Q: What does ML-DFT-r2SCAN give for Co alloyed with Be (T = 500 K)?
A: The free energy of grain boundary segregation is -0.32 eV.

Q: What does ML-DFT-r2SCAN give for Ag alloyed with Fe (T = 550 K)?
A: The free energy of grain boundary segregation is -0.10 eV.

Task: estimate the ML-DFT-r2SCAN result for Mo in hcp Co at 550 K.
Answer: free energy of grain boundary segregation -0.25 eV

Task: estimate the ML-DFT-r2SCAN result for Rh alloyed with Cd (T = 550 K).
Answer: free energy of grain boundary segregation -0.60 eV

Q: What does ML-DFT-r2SCAN give for Mo alloyed with In (T = 800 K)?
A: The free energy of grain boundary segregation is -0.90 eV.

Q: What does ML-DFT-r2SCAN give for W alloyed with Ga (T = 650 K)?
A: The free energy of grain boundary segregation is -1.00 eV.

Task: estimate the ML-DFT-r2SCAN result for Pd in Al at 500 K.
Answer: free energy of grain boundary segregation -0.38 eV

Task: estimate the ML-DFT-r2SCAN result for Au in Cu at 800 K.
Answer: free energy of grain boundary segregation -0.32 eV

Q: What does ML-DFT-r2SCAN give for Co alloyed with C (T = 900 K)?
A: The free energy of grain boundary segregation is -0.64 eV.

Q: What does ML-DFT-r2SCAN give for Ru alloyed with P (T = 750 K)?
A: The free energy of grain boundary segregation is -1.40 eV.

Task: estimate the ML-DFT-r2SCAN result for Se-doped hcp-Co at 400 K.
Answer: free energy of grain boundary segregation -0.77 eV

Task: estimate the ML-DFT-r2SCAN result for Al alloyed with Ru (T = 900 K).
Answer: free energy of grain boundary segregation -0.47 eV

Q: What does ML-DFT-r2SCAN give for La in Pt at 600 K?
A: The free energy of grain boundary segregation is -1.40 eV.

Task: estimate the ML-DFT-r2SCAN result for Hf in Rh at 500 K.
Answer: free energy of grain boundary segregation -0.37 eV

Q: What does ML-DFT-r2SCAN give for Au alloyed with Be (T = 900 K)?
A: The free energy of grain boundary segregation is -0.51 eV.

Task: estimate the ML-DFT-r2SCAN result for Co alloyed with La (T = 600 K).
Answer: free energy of grain boundary segregation -1.98 eV